Properties predicted by machine learning for known or invented materials.

With ML-r²SCAN+rVV10 with HSE06 band edges, we obtain for P-3m1 Ge2Sb2Te5(0001) on C2/m AlNbO4(001) a valence band offset of the film with respect to the substrate of 3.72 eV.
With ML-r²SCAN+rVV10 with HSE06 band edges, we obtain for SrY2O4(001) grown on Na2PtO2(001) a valence band offset of the film with respect to the substrate of -1.64 eV.
With ML-r²SCAN+rVV10 with HSE06 band edges, we obtain for BeSiN2(010) grown on NaTlO2(10-14) a valence band offset of the film with respect to the substrate of 0.68 eV.
With ML-r²SCAN+rVV10 with HSE06 band edges, we obtain for AlAs(100) grown on MgTe(10-10) a valence band offset of the film with respect to the substrate of 0.42 eV.
Calculations on BiOBr(001) grown on Zr3N4(100) with ML-r²SCAN+rVV10 with HSE06 band edges yield a valence band offset of the film with respect to the substrate of -2.49 eV.
With ML-r²SCAN+rVV10 with HSE06 band edges, we obtain for P4mm BaTiO3(100) on Fm-3m SrPo(100) a valence band offset of the film with respect to the substrate of -3.29 eV.
Calculations on BaSrTi2O6(100) [perovskite (110)] grown on tetragonal BaTiO3(110), lattice match 2 with ML-r²SCAN+rVV10 with HSE06 band edges yield a valence band offset of the film with respect to the substrate of 0.09 eV.
With ML-r²SCAN+rVV10 with HSE06 band edges, we obtain for I4/mmm BaO2(001) on R-3m Bi2Te3(0001) a valence band offset of the film with respect to the substrate of -0.43 eV.